Within ML-HSE06 with spin–orbit coupling, In0.1875Al0.125Ga0.6875As/AlGaP (Al fraction 0.9375) (substrate: GaAs0.5P0.5(001)) (remark: this method failed a lab check) is found to have an electron barrier from the first layer into the second of -0.33 eV. Ga3NbTi3AsO (#121) was studied in ML-r²SCAN, where its plasma frequency equals 2.44 eV. TiCu4Sr2Si (#164) was studied in ML-r²SCAN, where its plasma frequency equals 3.41 eV. In3Ti3Hf9B7 (#3) was studied in ML-r²SCAN, where its energy of formation equals -0.67 eV per atom. A dilute Nb solute in Sb (R-3m) was studied in ML-r2SCAN+rVV10, where its heat of solution from its element equals 1.64 eV. Within ML-HSE06+D3, PtAsLa (#60) is found to have an energy of formation of -1.43 eV per atom. Pnma LaScO3 (100) grown on P63/mmc WSe2 (0001) was studied in ML-r2SCAN+rVV10 with HSE06 band edges, where its valence offset (film less substrate) equals -1.78 eV. Rh3SF7 (P3m1) was studied in ML-r2SCAN+rVV10, where its mean electron mass equals 2.34 electron masses.